# Neural-network predictions for known or invented materials

Calculations on glassy Si–C–N (84 at.% Si, 3 at.% C and 13 at.% N, ρ = 2.309 g/cm³) with ML-r²SCAN+rVV10 (remark: a learned potential made the glass) yield a formation energy of 0.06 eV atom⁻¹. Calculations on bilayer ZnAl2S4 with ML-r²SCAN+rVV10 (remark: this method failed a lab check) yield a work of separation of 0.449 J/m^2. Calculations on As incorporated on the Se sublattice in monoclinic RbMgSe4 [C2] with ML-HSE06 hybrid DFT (remark: further charges may be stable) yield a (0/+1) donor level above the valence band of 0.53 eV. Calculations on Al(001) on TaC(110) (rock salt structure) with ML-r²SCAN+rVV10 (remark: this method failed a lab check) yield a work of separation of 3.63 J/m^2. With ML-r2SCAN meta-GGA, we obtain for the (210) surface of Nb2CoB2 [P4/mbm] a γ_surf of 3.19 J/m^2. Calculations on In0.9375Ga0.0625Sb/In0.8125Al0.1875Sb on GaSb(001) with ML-HSE06+SOC (remark: this method failed a lab check) yield a conduction band offset (second layer relative to the first layer) of 0.25 eV. With ML-r2SCAN meta-GGA, we obtain for Mg3Cu3Be [P3m1] an incompressibility of 77 GPa. With ML-r2SCAN meta-GGA, we obtain for trigonal RbK3(SeO3)2 [P-3] (remark: without LO-TO splitting) a maximum zone-center phonon frequency (no LO-TO splitting) of 806 cm^-1. Calculations on bilayer NbPtS3 with ML-r²SCAN+rVV10 (remark: this method failed a lab check) yield a work of separation of 0.372 J/m^2. With ML-r²SCAN+rVV10, we obtain for orthorhombic Ta5B6(010) on top of cubic perovskite RbCaF3(100) (remark: this method failed a lab check) a work of separation of 0.96 J/m^2. Calculations on a neutral missing Ge atom in tetragonal Ca4GeP [P4/mmm] (germanium-rich environment) with ML-r2SCAN meta-GGA yield an energy of formation of 3.25 eV. Calculations on MgHf2N3F [R-3m] with ML-HSE06 hybrid DFT yield an estimated energy gap of 2.37 eV. With ML-r2SCAN meta-GGA, we obtain for tetragonal PrSeF [P4/nmm] a low-frequency dielectric constant of 16.2. With ML-r2SCAN meta-GGA, we obtain for orthorhombic YAl4N5 [Cmc21] an optical dielectric constant calculated with r2SCAN of 4.86. With ML-r²SCAN+rVV10, we obtain for tetragonal Tl2TeI2Br4 [I4/m] a m_h* of 1.49 mₑ. Calculations on tetragonal MoRe [I-4] with ML-r2SCAN meta-GGA yield an incompressibility of 329 GPa. With an ML model of a dielectric-dependent hybrid+SOC, we obtain for the β-Al1.25In0.5Ga0.25O3/β-AlIn0.25Ga0.75O3 heterojunction on β-Al0.5Ga1.5O3(010) (remark: this method failed a lab check) a valence band offset (first layer relative to the second layer) of -0.04 eV. Calculations on amorphous Hf62Zr29Sr9 oxide with ML-r2SCAN meta-GGA (remark: a learned potential made the glass) yield a low-frequency dielectric constant of 19.6. Calculations on Te migration by the interstitial mechanism in MgZn3Te4 [P-43m] (path: the easiest) with ML-HSE06 on a learned potential's paths yield a barrier height for migration of 0.21 eV. With ML-r²SCAN+rVV10, we obtain for trigonal GaPO4(10-10) on top of cubic LaMg(110) (remark: this method failed a lab check) a work of separation of 2.10 J/m^2. Calculations on a neutral missing Ge atom in rhombohedral SrGe3 [R-3m] (germanium-rich environment) with ML-r2SCAN meta-GGA yield an energy of formation of 0.28 eV. Calculations on Sn(100)/BaO-terminated BaTiO3(001) (cubic perovskite type) with ML-r²SCAN+rVV10 (remark: this method failed a lab check) yield a work of separation of 0.49 J/m^2. Calculations on a missing Si atom in monoclinic CaBaSi2O6 [C2/c] with ML-r²SCAN with HSE06 band edges (remark: further charges may be stable) yield a (-1/0) acceptor level above the valence band of 2.56 eV. Calculations on a-Ta0.8Sc0.2O2.3 deposited on GaN with ML-r²SCAN with hybrid band edges (remark: a learned potential made the glass; this method failed a lab check) yield an electron tunneling barrier of 1.43 eV.